Surrogate-model predictions

surrogate HSE06 predicts that In in place of one Hf atom paired with N replacing an O atom in ferroelectric orthorhombic HfO2 (remark: shallow levels aren't counted) has a +3/+2 level relative to the VBM of 1.31 eV.
estimated HSE06 predicts that Mo on Al's site next to Zn on Al's site in α-Al2O3 (remark: shallow levels aren't counted) has a E(+1/0) − E_VBM of 3.14 eV.